These calculated values have been blurred a little, so none is exact.

The approximate PBE0 functional places the pair binding energy (positive means attraction) for B_N^0 + H_i^+ -> (B_N–H_i)^+ for the B_N–H_i complex in h-boron nitride (P63/mmc) at about 0.60 eV.
Based on approximate HSE, the pair binding energy (positive means attraction) for Fermi energy at the conduction band edge for the C_Si–F_i complex in quartz (silicon dioxide) (P3221) (remark: some electrons of C_Si–F_i(-3) may be the host's own; C_Si–F_i(-3) may not be converged; C_Si–F_i can rearrange into a lower defect; some electrons of C_Si(-2) may be the host's own; the host may rearrange around C_Si(-2); F_i can rearrange into a lower defect) is estimated at -0.64 eV.
Approximate r²SCAN predicts the pair binding energy (positive means attraction) for Cl_S^0 + Cl_S^0 -> (Cl_S–Cl_S)^0 for the Cl_S–Cl_S complex in 2H-molybdenum disulphide (P63/mmc) to be about 0.67 eV.
Turning to the Mg_C–O_C complex in carbon (Fd-3m), the approximate r²SCAN pair binding energy (positive means attraction) for Mg_C^2- + O_C^0 -> (Mg_C–O_C)^2- amounts to about 4.58 eV.
Approximate r²SCAN pair binding energy (positive means attraction) for Ge_La^- + Zr_La^+ -> (Ge_La–Zr_La)^0 for the Ge_La–Zr_La complex in A-lanthana (remark: Ge_La–Zr_La(0) has rearranged away from the named sites; the host may rearrange around Ge_La–Zr_La(0)): 1.0 eV.
In this work, the pair binding energy (positive means attraction) for Si_Hf^0 + O_i^0 -> (Si_Hf–O_i)^0 for the Si_Hf–O_i complex in monoclinic hafnia (P21/c) at the approximate HSE level is about 0.92 eV.
Note on Al on Zr's site next to Y on Zr's site in HfZrO4 (Pc, an ordered alloy): pair binding energy (positive means attraction) for Al_Zr^0 + Y_Zr^0 -> (Al_Zr–Y_Zr)^0 with approximate HSE is 1.0 eV.
